These notes report only estimates from a machine-learned model of what the named methods would give, not calculations or measurements. Some random noise has been added.

Within the ML-HSE06 approximation, the association energy (neutral pair from neutral constituents, energy released on pairing) for the (In_Ge + La_Ge) complex in diamond-cubic Ge (#227) takes the value about 0.70 eV.
According to ML-r2SCAN, the segregation energy (final minus initial energy as the dopant leaves the semiconductor interior for the best interface site) for Nb at an interstitial site located at the Si(111)/Zr5Si3 boundary (remark: an idealized interface) equals about -2.7 eV.
For the binding energy (positive if they attract) (between neutral defects) of Al on Hf's site next to interstitial S in HfZrO4 (Pc, an ordered alloy), ML-HSE06 yields 2.5 eV.
Turning to a film of K(110) on TaN-terminated tungsten carbide-type TaN(10-11) with 1.1e15 S atoms per square centimetre at the interface (remark: this method has passed no lab check, and failed one on pairs that react), the ML-r2SCAN+rVV10 work of adhesion (energy per area to part the interface into relaxed surfaces, leaving the impurity where the energy is lower) amounts to 1.1 J/m².
With exchange and correlation described by ML-r2SCAN+rVV10, the relaxed interfacial work of separation for TiN(001)/LaAlO3(11-20) with O at 4.9 atoms per nm² between film and substrate (remark: this method failed a lab check: a work of adhesion's change between two substrates) is 2.5 J/m².
Modelling the S–Co complex ($\mathrm{S_{i}}$–$\mathrm{Co_{Ge}}$) in zinc-blende SiGe (alloy with ordered site occupancy) with ML-HSE06, one finds that the E$_{b}$ (energy released on pairing) for neutral defects is 1.7 eV.
For a Ta substitutional on In adjacent to an As substitutional on In (Ta_In–As_In) in zinc-blende InP, the association energy for neutral defects (isolated defects minus complex) expected from ML-HSE06 is 0.65 eV.
In this work, the dopant segregation energy (best interface site relative to the semiconductor interior, negative if the interface is preferred) for the As-on-Si substitution at the interface of Si(110) with an overlayer of Gd3Si5 (AlB2 type with ordered vacancies) (remark: an idealized interface) at the ML-r2SCAN level is -0.87 eV.
The binding energy (positive if they attract) (between neutral defects) for the chromium–scandium complex (Cr_{Ge}–Sc_{Si}) in zinc-blende Si0.5Ge0.5 (an ordered alloy), according to ML-HSE06, is 1.6 eV.
For the complex binding energy (neutral defects, energy released on pairing) of the complex formed by a Ru dopant on a Ge site and the Co interstitial in quartz-type germanium dioxide, ML-HSE06 yields 4.33 eV.
As for a layer of W(110) on a substrate of LaOBr(001) with P at a dose of 1.0e15 cm^-2 sandwiched between them (remark: this method failed a lab check: a work of adhesion's change between two substrates), the relaxed interfacial work of separation with ML-r2SCAN+rVV10 comes out at about 0.5 J/m².
Applied to the interface between CuPd(110) and PbF2(111) containing a sheet density of 4.2e14 Mn atoms per cm² (remark: this method failed a lab check: a work of adhesion's change between two substrates), ML-r2SCAN+rVV10 gives the relaxed separation work (lower of the values for leaving the impurity on the film or on the substrate) as 1.1 J/m².
Checked the ML-r2SCAN segregation energy (dopant energy at the best interface site minus that inside the semiconductor) for Ga at a site normally held by Si at the boundary between Si(001) and a film of GdSi2 (ThSi2 type) (remark: an idealized interface) and got -0.92 eV.
For the Eb (neutral defects, > 0 is attractive) for a complex of a Bi atom occupying a Cd lattice site and a C interstitial in cubic cadmium(II) telluride, the ML-HSE06 value is 1.59 eV.
ML-r2SCAN relaxed separation work (lower of the values for leaving the impurity on the film or on the substrate) for the Pb(001)/Mo2C(111) stack with B at 4.1 atoms per nm² between the layers (remark: not checked against measurements): 1.16 J/m².
The ML-r2SCAN+rVV10 prediction for the interfacial work of separation (both surfaces relaxed, impurity retained by the one that binds it more strongly) of rutile-type TiO2(101) covered first with O impurities at 1.1e15 cm⁻² and then with Re(0001) (remark: this method failed a lab check: a work of adhesion's change between two substrates) is 0.58 J/m².
